Estimated by a model fitted to DFT

HfO2 (Pca21), Na at a site normally held by Hf and a single N interstitial side by side by ML-estimated HSE06 (remark: shallow levels aren't counted) -> ε(+1/0) above the valence band maximum 1.5 eV
diamond cubic Si (Fd-3m), vacancy of Si next to interstitial vanadium (V, which isn't a vacancy) by ML-estimated HSE06 -> E_bind for neutral pair from neutral constituents (energy released on pairing) 3.05 eV
monoclinic ZrO2, lithium in place of one zirconium atom next to tantalum substituting for zirconium by ML-predicted HSE06 -> energy lowering upon pairing, Li_Zr(-1) + Ta_Zr(+1) → Li_Zr–Ta_Zr(0) 0.36 eV
cubic Ge (Fd-3m, cubic), vacancy-mediated vanadium diffusion on the germanium sublattice, diamond-cubic, q=+1 by surrogate r²SCAN -> migration barrier 1.3 eV
YOF (R-3m), substitutional Nb on the Y sublattice diffusing with a Y vacancy with charge -1, rhombohedral by estimated r2SCAN -> rate-limiting migration barrier 3.31 eV
β-Si3N4, S_N-V_Si pair by ML-predicted HSE06 (remark: shallow levels aren't counted) -> thermodynamic charge transition level (-1/-2) from the valence band 2.87 eV
rutile TiO2, As_O substitutional defect next to an interstitial C atom by estimated HSE06 -> binding energy (positive if they attract) (As_O(+3) + C_i(+4) → As_O–C_i(+7)) -0.28 eV
4H-SiC (P63mc), Si_C substitutional defect paired with the Ag-on-C substitution at nearest-neighbour distance by ML-predicted HSE06 (remark: shallow levels aren't counted) -> transition level above valence band (+3/+2) 0.28 eV
zinc-blende InP (F-43m), Cl on the P sublattice immediately neighbouring N substituting for P by surrogate HSE06 -> binding energy in the neutral charge state 0.27 eV
diamond, complex of Ge substituting for C and a Pt_C substitution by ML-HSE06 (remark: shallow levels aren't counted) -> (-1/-2) level measured from the valence band maximum 4.39 eV
wurtzite GaN, Na occupying one Ga site directly beside substitutional Sn on the Ga site by surrogate HSE06 (remark: shallow levels aren't counted) -> thermodynamic charge transition level (+1/0) from the valence band 0.26 eV
2H-WSe2 (P63/mmc), substitutional Na on the W site paired with one Re atom in place of a host W atom at nearest-neighbour distance by surrogate HSE06 (remark: shallow levels aren't counted) -> -1/-2 charge-state transition energy above the VBM 0.74 eV
β-Ga2O3, nearest-neighbour pair of an empty Ga lattice site and one F atom in an interstitial position by ML-HSE06 (remark: shallow levels aren't counted) -> ε(-2/-4) measured down from the conduction band edge 1.37 eV
Hf0.5Zr0.5O2 in hafnia's polar orthorhombic form, with Hf and Zr in alternate (001) planes, substitutional In on the Hf sublattice paired with Sc on the Hf site by ML-predicted HSE06 (remark: shallow levels aren't counted) -> charge transition level (+1/0) below the conduction band minimum 5.07 eV
wurtzite ZnO, fluorine substituting for oxygen next to germanium in place of one zinc atom by estimated HSE06 -> binding energy for E_F pinned at the conduction band's bottom 0.48 eV
Si2N2O (Cmc21), Ba on Si's site next to Mo on Si's site by ML-HSE06 -> energy released by the reaction Ba_Si(-1) + Mo_Si(+1) → Ba_Si–Mo_Si(0) 1.93 eV
zinc-blende GaAs, As_Ga-V_As complex by ML-HSE06 -> binding energy associated with As_Ga(0) + v_As(-1) → As_Ga–v_As(-1) 1.39 eV
bixbyite In2O3 (Ia-3), complex of Re occupying one In site and a single H interstitial at nearest-neighbour separation by surrogate HSE06 (remark: shallow levels aren't counted) -> E_C − ε(+5/+4) 1.49 eV
wurtzite BeO (P63mc), Si_O-H_i pair by ML-HSE06 -> E_B (neutral) 4.81 eV
cubic BAs, nearest-neighbor pair of a Ti_B substitution and substitutional Cl on the As sublattice by estimated HSE06 -> defect-pair binding energy for Cl_As(+1) + Ti_B(+1) → Cl_As–Ti_B(+2) 0.44 eV
zinc-blende CdTe, empty Te lattice site immediately neighbouring the K-on-Cd substitution by estimated HSE06 -> association energy for K_Cd(-1) + v_Te(0) → K_Cd–v_Te(-1) 0.73 eV
rutile SnO2, W atom occupying a Sn site paired with interstitial H by ML-HSE06 -> binding energy of the pair in charge state +2 -0.29 eV
CoSi2 (Fm-3m), vacancy-assisted Ag on Si sites (with V_Si), fluorite-type by ML-r2SCAN -> migration enthalpy 1.82 eV
SnO (P4/nmm), nitrogen migration by the interstitial mechanism, tetragonal, charge -3 by ML-estimated r2SCAN -> migration barrier 1.29 eV
alpha-Al2O3, nearest-neighbour configuration of an interstitial Li atom and an extra N atom between lattice sites by ML-HSE06 (remark: shallow levels aren't counted) -> transition level above valence band (+4/+3) 0.09 eV
periclase (MgO), Sn substituting for Mg and substitutional Sc on the Mg site on neighbouring sites by estimated HSE06 -> neutral complex dissociation energy 0.58 eV
α-quartz SiO2, P-on-O substitution in the first coordination shell of a vacancy on the Si sublattice by ML-HSE06 -> binding energy for P_O(+3) + v_Si(0) → P_O–v_Si(+3) 11.7 eV
rhombohedral LiTaO3, W atom at an interstitial site, q = +2 by ML-predicted HSE06 -> migration enthalpy 2.37 eV
cubic Y2O3 (Ia-3), Lu on Y's site next to interstitial vanadium (V, which isn't a vacancy) by ML-predicted DFT-HSE06 -> complex binding energy for (Lu_Y-vanadium_i)′ from Lu_Y^× + vanadium_i′ (> 0 is attractive) 0.29 eV
rhombohedral LaAlO3, substitutional In on the Al sublattice paired with P at an Al site by estimated HSE06 (remark: shallow levels aren't counted) -> 0/-1 level relative to the VBM 5.28 eV
TaC, Sc_Ta–V_Ta pair, rock-salt by ML-predicted r2SCAN -> migration barrier 4.8 eV
2H-WS2 (P63/mmc), Hf at a site normally held by W paired with Ga occupying one W site at nearest-neighbour distance by surrogate HSE06 (remark: shallow levels aren't counted) -> energy of the -2/-3 transition above the valence band top 1.1 eV